Surrogate-model predictions

Compound	Theory	Interfacial work of separation [J m-2]
Sn(100) (I4_1/amd)/Pd(111) (Fm-3m)	ML-estimated r2SCAN+rVV10	3.23
BaAl2O4(0001) (P6_322)/SnS(100) (Pnma)	ML-estimated r2SCAN+rVV10	0.58